Estimates for ideal, clean interfaces

Task: estimate the ML-estimated r2SCAN+rVV10 result for P63/mmc Ti3SiC2(0001) on Pm-3m NbRh3(111).
Answer: ideal work of separation (W_sep) 5.12 J/m^2

Task: estimate the ML-estimated r2SCAN+rVV10 result for Pnma CaSnO3(010) on P4/nmm LaOF(100).
Answer: ideal work of separation (W_sep) 1.31 J/m^2